InTe4Ti2 [C2/m]; ML-r2SCAN+rVV10; inverse volume compressibility: 29 GPa
Ga2Mg3Se6 [C2/c]; ML-r2SCAN+rVV10; inverse volume compressibility: 37 GPa
CaAl5Se3S4 [P-3m1]; ML-r2SCAN+rVV10; inverse volume compressibility: 26 GPa
Ba3SrFe4Co4Si2Ge6 [P4mm]; ML-DFT (r2SCAN); inverse volume compressibility: 49 GPa
Ca3MnMo2O9 [C2]; ML-r2SCAN+U; inverse volume compressibility: 147 GPa
Si15As11 [P3]; ML-DFT (r2SCAN); inverse volume compressibility: 22 GPa
BaGeMn2S6 [Cmcm]; ML-r2SCAN+rVV10; inverse volume compressibility: 42 GPa
Ag3GaSe4 [I-42m]; ML-DFT (r2SCAN); inverse volume compressibility: 59 GPa
Al2As2CuO10Rb2 [P-1]; ML-r2SCAN+U; inverse volume compressibility: 37 GPa
BaMnGa9Fe [P6/mmm]; ML-DFT (r2SCAN); inverse volume compressibility: 65 GPa
AuCo4Ru [F-43m]; ML-DFT (r2SCAN); inverse volume compressibility: 205 GPa
AsSe3Ta3 [P63/m]; ML-DFT (r2SCAN); inverse volume compressibility: 92 GPa
Cu2Ge2Y [I4/mmm]; ML-DFT (r2SCAN); inverse volume compressibility: 111 GPa
FeP7TaZn2 [P-1]; ML-DFT (r2SCAN); inverse volume compressibility: 120 GPa
Ba6CaLa5 [P-3m1]; ML-DFT (r2SCAN); inverse volume compressibility: 12 GPa
AuMg2Sr [Cmcm]; ML-DFT (r2SCAN); inverse volume compressibility: 40 GPa
Al8CuNi4ZnZr10 [Pm]; ML-DFT (r2SCAN); inverse volume compressibility: 126 GPa
GeIn2O14Ti2W2Zn2 [P-1]; ML-DFT (r2SCAN); inverse volume compressibility: 109 GPa
Nd2Tc2O7 [Fd-3m]; ML-DFT (r2SCAN); inverse volume compressibility: 195 GPa
Co2IrRh2Se7 [I-4m2]; ML-r2SCAN+rVV10; inverse volume compressibility: 82 GPa
Rh3PtGa4 [R3]; ML-DFT (r2SCAN); inverse volume compressibility: 187 GPa
P2YZn [I4/mmm]; ML-r2SCAN+rVV10; inverse volume compressibility: 87 GPa
CaTi3FeO9 [P-1]; ML-r2SCAN+U; inverse volume compressibility: 103 GPa
AgErSn [P63mc]; ML-DFT (r2SCAN); inverse volume compressibility: 80 GPa
Cu2ScSr4 [R-3m]; ML-DFT (r2SCAN); inverse volume compressibility: 20 GPa
BaIn2KP2Ru2 [P4/nmm]; ML-DFT (r2SCAN); inverse volume compressibility: 41 GPa
CrCu4Se8Ti2V [P4/mmm]; ML-r2SCAN+rVV10; inverse volume compressibility: 56 GPa
AuB9HfOs21Zn11 [C2/m]; ML-DFT (r2SCAN); inverse volume compressibility: 268 GPa
Ba3CrN4 [Pmn21]; ML-DFT (r2SCAN); inverse volume compressibility: 59 GPa
CsCuHfSe3 [Pnma]; ML-r2SCAN+rVV10; inverse volume compressibility: 36 GPa
Ge4Li4Sr3 [P-3]; ML-DFT (r2SCAN); inverse volume compressibility: 37 GPa
Ag5FeMn2Ru12Ta16 [Fmm2]; ML-DFT (r2SCAN); inverse volume compressibility: 223 GPa